SrUNbO6 in P-31c, (2-1-12) surface | ML-DFT-r2SCAN | VBM depth below vacuum: 4.4 eV
Ta₃Tc₄In₂Sb₃(100) slab in P2₁ | ML-r²SCAN+rVV10 | VBM depth below vacuum: 4.5 eV
Ba₄HgSe₅(001) slab in I4/mmm | ML-DFT-r2SCAN | VBM depth below vacuum: 4.6 eV
LiSbF6 in R-3, (11-20) surface | ML-DFT-r2SCAN | VBM depth below vacuum: 10.3 eV
MgZn3Cd4S8 in Pnma, (210) surface | ML-DFT-r2SCAN | VBM depth below vacuum: 6.4 eV
CsMgAs(001) slab in P4/nmm | ML-r²SCAN+rVV10 | VBM depth below vacuum: 1.5 eV
Li₂Mg₄TiF₁₄(511) slab in C2/m | ML-DFT-r2SCAN | VBM depth below vacuum: 9.0 eV
C4H9O3ReS in P212121, (010) surface | ML-DFT-r2SCAN | VBM depth below vacuum: 4.9 eV
NaLaMgWO₆(001) slab in P2₁ | ML-DFT-r2SCAN | VBM depth below vacuum: 5.4 eV
KTlTc₂O₈(110) slab in P1̄ | ML-DFT-r2SCAN | VBM depth below vacuum: 7.1 eV
MgAg2S2 in P-3m1, (0001) surface | ML-DFT-r2SCAN | VBM depth below vacuum: 4.9 eV
Sr3SiO5 in P4/ncc, (110) surface | ML-DFT-r2SCAN | VBM depth below vacuum: 3.6 eV
Lu₃CuO₅(201̄) slab in P2₁/m | ML-DFT-r2SCAN | VBM depth below vacuum: 4.9 eV
MgAl2S4 in I-4, (100) surface | ML-DFT-r2SCAN | VBM depth below vacuum: 6.6 eV
CaGa12O19 in P63mc, (11-21) surface | ML-DFT-r2SCAN | VBM depth below vacuum: 6.0 eV
PbMoO₄(111̄) slab in P2₁/c | ML-DFT-r2SCAN | VBM depth below vacuum: 7.1 eV